Estimates for ideal, clean interfaces

crystal & method & work of separation (WoS) [J m⁻²] \\
\hline
P43212 ZnP2(001) on Ama2 Sr2SnS4(010) & estimated r2SCAN+rVV10 & 0.57 \\